Surrogate-model predictions

4H-SiC, C monovacancy neighboring Lu incorporated on the Si sublattice by ML-estimated hybrid DFT (HSE06) (remark: shallow levels aren't counted) → trap depth E_c − E_t (+/0) 1.46 eV
ferroelectric orthorhombic HfO2, Hf monovacancy neighboring I incorporated on the O sublattice by estimated hybrid DFT (HSE06) → association energy (I_O^+ + V_Hf^4- -> (I_O-V_Hf)^3-, energy cost of separating the pair) 3.1 eV
baddeleyite (ZrO2), W incorporated on the Zr sublattice neighboring Ca incorporated on the Zr sublattice by surrogate hybrid DFT (HSE06) → association energy (Fermi level at the host's own trapped hole's level, energy cost of separating the pair) 0.37 eV
Si, N interstitial neighboring a Cr interstitial by ML-estimated hybrid DFT (HSE06) (remark: shallow levels aren't counted) → trap level E_t − E_v (+/0) 0.42 eV
GaN, interstitial O diffusion, q=-2 by ML-predicted DFT (r2SCAN) → migration barrier 1.6 eV
theta-Al2O3, Na interstitial neighboring W incorporated on the Al sublattice by ML-predicted hybrid DFT (HSE06) → association energy (W_Al^3+ + Na_i^+ -> (W_Al-Na_i)^4+, energy cost of separating the pair) -1.28 eV
beta-Ga2O3 (space group C2/m), Ga monovacancy neighboring Na incorporated on the Ga sublattice by surrogate hybrid DFT (HSE06) (remark: shallow levels aren't counted) → trap level E_t − E_v (3−/4−) 2.56 eV